Surrogate-model predictions

## Ta2C (0001) on a MnAl (201) substrate
surrogate r2SCAN+rVV10 results
ideal work of separation (W_sep): 4.07 J m-2

## Rh (111) on a CsF (100) substrate
surrogate r2SCAN+rVV10 results
remark: this method failed a lab check: work of separation
ideal work of separation (W_sep): 0.46 J m-2

## ScAs (100) on a MgB2 (0001) substrate
surrogate r2SCAN+rVV10 results
ideal work of separation (W_sep): 2.28 J m-2

## SrSn (001) on a Pt2Si (100) substrate
surrogate r2SCAN+rVV10 results
ideal work of separation (W_sep): 2.06 J m-2

## Pt2Si (101) on a Cs2Se3 (110) substrate
surrogate r2SCAN+rVV10 results
remark: this method failed a lab check: work of separation
ideal work of separation (W_sep): 0.87 J m-2

## RuSi (100) on a MgF2 (100) substrate
surrogate r2SCAN+rVV10 results
ideal work of separation (W_sep): 0.55 J m-2

## α-W (110) on a Th2N2Te (103) substrate
surrogate r2SCAN+rVV10 results
remark: this method failed a lab check: work of separation
ideal work of separation (W_sep): 2.21 J m-2

## PrHg (110) on a MgAu (100) substrate
surrogate r2SCAN+rVV10 results
ideal work of separation (W_sep): 2.07 J m-2

## C2/m Ta2Te3(20-1) on P-62m Pt2Ge(10-10)
surrogate r2SCAN+rVV10 results
ideal work of separation (W_sep): 1.14 J m-2

## Fd-3m LaMg2(111) on P-3m1 Ta2C(0001)
surrogate r2SCAN+rVV10 results
ideal work of separation (W_sep): 3.18 J m-2

## MoO3 (100)/Pt (001) interface
surrogate r2SCAN+rVV10 results
remark: this method failed a lab check: a work of adhesion's change between two substrates
separation work: 0.81 J m-2

## Fm-3m PbS(110) on Pm-3m CsCl(110)
surrogate r2SCAN+rVV10 results
ideal work of separation (W_sep): 0.47 J m-2

## LaRu2 (100) on a ZnGeAs2 (100) substrate
surrogate r2SCAN+rVV10 results
remark: this method failed a lab check: work of separation
ideal work of separation (W_sep): 3.22 J m-2

## HfSi2 (101)/Hf (0001) interface
surrogate r2SCAN+rVV10 results
remark: this method has passed no lab check, and failed one on pairs that react
separation work: 3.84 J m-2

## MgCu2 (100) on a Na3AgO2 (001) substrate
surrogate r2SCAN+rVV10 results
remark: this method failed a lab check: work of separation
ideal work of separation (W_sep): 1.24 J m-2

## Ag3Sn (001) on a LiRhO2 (10-14) substrate
surrogate r2SCAN+rVV10 results
remark: this method failed a lab check: work of separation
ideal work of separation (W_sep): 1.49 J m-2